According to ML-DFT-r2SCAN, Mg and Pb on each other's sites in CaPrMgPb (F-43m) (charge: 0) has an energy to exchange two nearby atoms of 0.03 eV.